To the reader: each result here is what a machine-learned model estimates the named functional would give, not a calculation or measurement. Some random noise has been added.

Note on the Co$_{i}$-Fe$_{Cd}$ complex in zinc-blende cadmium telluride: association energy (neutral defects, isolated defects minus complex) with surrogate HSE06 is 1.3 eV.
The surrogate r2SCAN number for the relaxed interfacial work of separation of Pt(001) deposited over a sheet density of 9.6e14 S atoms per cm² on Li-terminated LiAlO2(101) (remark: not checked against measurements) is 0.02 J/m².
Turning to an interstitial Co atom at the Si(001) face beneath a layer of Ir (remark: an idealized interface), the surrogate r2SCAN interfacial dopant segregation energy amounts to -2.33 eV.
With the surrogate r2SCAN functional, the work of separation for an interface holding 8.0e14 atoms/cm² of B between Au(001) and Al-terminated Nb2AlC(0001) (remark: not checked against measurements) works out to about 1.4 J/m².
Turning to Pd2Si(11-21) coated with Hf(0001), with F at 4.7 atoms per nm² at the boundary (remark: this method has passed no lab check, and failed one on pairs that react), the surrogate r²SCAN+rVV10 relaxed work of separation (impurity left on the energetically preferred surface) amounts to about 2.16 J/m².
Here the complex binding energy (energy cost of separating the pair) for neutral pair from neutral constituents for Mn_Ge-Hfᵢ in diamond-cubic germanium (Fd-3m, cubic) is given by surrogate HSE06 as about 2.4 eV.
Based on surrogate r²SCAN+rVV10, the work of separation (relaxed, with the impurity staying on whichever surface gives the lower energy) for the Sn(100)/corundum-type Al2O3(0001) boundary decorated with H impurities at 4.3e14 cm⁻² (remark: this method failed a lab check: a work of adhesion's change between two substrates) is estimated at 0.39 J/m².
Here the interstitial detachment energy (cost of moving the added interstitial far from the cluster, all species neutral) for an interstitial Sc atom held at a vacancy with one Zn on neighbouring lattice sites in diamond cubic Si (Fd-3m) is given by surrogate HSE06 as about 3.6 eV.
According to surrogate HSE06, the binding energy (energy cost of separating the pair) for neutral pair from neutral constituents for Pt at an interstitial site adjacent to Fe at the Si position (Ptᵢ–Fe_Si) in zinc-blende Si₀.₅Ge₀.₅ (#216, an ordered alloy) equals 1.6 eV.
As for the palladium–silver complex (Pd_Hf–Agᵢ) in HfZrO₄ (Pc, an ordered alloy), the binding energy of the complex for neutral pair from neutral constituents (positive = bound) with surrogate HSE06 comes out at about 5.7 eV.
As for an O monovacancy paired with Hf-site C in monoclinic HfO2, the E_bind (neutral pair from neutral constituents, > 0 is attractive) with surrogate HSE06 comes out at about 0.3 eV.
